SiO2 covered by Al3Sb
functional: ML-DFT (r2SCAN)
remark: a learned potential made the glass
unrelaxed interfacial separation energy per unit area: 0.51 J m-2

ZrO2 covered by InTa, with 4.5 interfacial O atoms per nm²
functional: ML-DFT (r2SCAN)
remark: a learned potential made the glass
unrelaxed interfacial separation energy per unit area: 2.47 J m-2

HfO2 covered by In3Ti
functional: ML-DFT (r2SCAN)
remark: a learned potential made the glass
unrelaxed interfacial separation energy per unit area: 0.99 J m-2

HfO2 covered by Sr3Ca, with 7 interfacial O atoms per nm²
functional: ML-DFT (r2SCAN)
remark: a learned potential made the glass
unrelaxed interfacial separation energy per unit area: 3.06 J m-2

Al2O3 covered by Hf3Nb, with 4.5 interfacial O atoms per nm²
functional: ML-DFT (r2SCAN)
remark: a learned potential made the glass
unrelaxed interfacial separation energy per unit area: 2.92 J m-2

Al2O3 covered by crystalline HfPb
functional: ML-DFT (r2SCAN)
remark: a learned potential made the glass
unrelaxed interfacial separation energy per unit area: 1.47 J m-2

SiO2 covered by PtGa
functional: ML-DFT (r2SCAN)
remark: a learned potential made the glass
unrelaxed interfacial separation energy per unit area: 0.16 J m-2

ZrO2 covered by MnNb
functional: ML-DFT (r2SCAN)
remark: a learned potential made the glass
unrelaxed interfacial separation energy per unit area: 3.21 J m-2

SiO2 covered by CoNi
functional: ML-DFT (r2SCAN)
remark: a learned potential made the glass
unrelaxed interfacial separation energy per unit area: 0.83 J m-2

HfO2 covered by Fe3Os, with 7 interfacial O atoms per nm²
functional: ML-DFT (r2SCAN)
remark: a learned potential made the glass
unrelaxed interfacial separation energy per unit area: 2.47 J m-2

SiO2 covered by WBi
functional: ML-DFT (r2SCAN)
remark: a learned potential made the glass
unrelaxed interfacial separation energy per unit area: 0.07 J m-2

HfO2 covered by Ta3Ru
functional: ML-DFT (r2SCAN)
remark: a learned potential made the glass
unrelaxed interfacial separation energy per unit area: 3.29 J m-2

Ni3Ba on amorphous HfO2
functional: ML-DFT (r2SCAN)
remark: a learned potential made the glass
unrelaxed interfacial separation energy per unit area: 1.91 J m-2

ZrO2 covered by crystalline MoTcC2
functional: ML-DFT (r2SCAN)
remark: a learned potential made the glass
unrelaxed interfacial separation energy per unit area: 1.57 J m-2

HfO2 covered by crystalline CrHf, with 2 interfacial O atoms per nm²
functional: ML-DFT (r2SCAN)
remark: a learned potential made the glass
unrelaxed interfacial separation energy per unit area: 3.84 J m-2

Al2O3 covered by HfW
functional: ML-DFT (r2SCAN)
remark: a learned potential made the glass
unrelaxed interfacial separation energy per unit area: 3.61 J m-2